Values estimated by a neural network for known or invented materials (not calculations).

[ML-DFT-r2SCAN] Ca5(BS3)3F in Pnma (remark: without LO-TO splitting): highest Γ-point phonon frequency = 1010 cm-1
[ML-DFT-HSE06] Zn2AuSbO6 in P-1 (remark: without LO-TO splitting): highest Γ-point phonon frequency = 749 cm-1
[ML-r2SCAN+U] TaGaO4 in Cmmm (remark: without LO-TO splitting): highest Γ-point phonon frequency = 853 cm-1
[ML-HSE06+D3] TlSBr in R3m (remark: without LO-TO splitting): highest Γ-point phonon frequency = 361 cm-1
[ML-DFT-r2SCAN] MgAs2PtO5 in Cmce (remark: without LO-TO splitting): highest Γ-point phonon frequency = 838 cm-1
[ML-r2SCAN+rVV10] MnZnIr4S8 in P-3m1 (remark: without LO-TO splitting): highest Γ-point phonon frequency = 406 cm-1
[ML-DFT-r2SCAN] Mg2AlTaN4 in Pc (remark: without LO-TO splitting): highest Γ-point phonon frequency = 842 cm-1
[ML-r2SCANh] Ga2SiS5 in C2221 (remark: without LO-TO splitting): highest Γ-point phonon frequency = 564 cm-1